Machine-learning estimates, not calculations

silicon, complex of a Re atom occupying a Si site and an O atom at an interstitial site by ML-estimated HSE06 → E_B (neutral) 0.37 eV
zinc-blende ZnSe, Ag_Zn-Ta_Zn pair by ML-HSE06 → pair binding energy for a Fermi level at the valence band's top 0.17 eV
monoclinic HfO2 in P21/c, Nb at a site normally held by Hf and an interstitial Cu atom on neighbouring sites by estimated HSE06 → complex binding energy for total charge -2 0.2 eV
zinc-blende BAs, Be substituting for B and one Ti atom in place of a host B atom on neighbouring sites by ML-predicted HSE06 → complex binding energy for total charge 0 0.58 eV
wurtzite GaN in P63mc, Zr atom occupying a Ga site next to a Cu interstitial by estimated HSE06 → binding energy with pair and constituents neutral 1.2 eV
diamond-cubic Ge, Sb-on-Ge substitution directly beside F on the Ge sublattice by estimated HSE06 → energy gain upon F_Ge(-1) + Sb_Ge(+1) → F_Ge–Sb_Ge(0) 1.25 eV
α-Al2O3, Ba on Al's site next to C on O's site by ML-predicted HSE06 → binding energy when E_F lies at the valence band's top 2.88 eV
beta-Si3N4, Mg substitutional on Si next to interstitial vanadium by ML-predicted HSE06 → binding energy (> 0 is attractive) for Fermi energy at the valence band edge 1.85 eV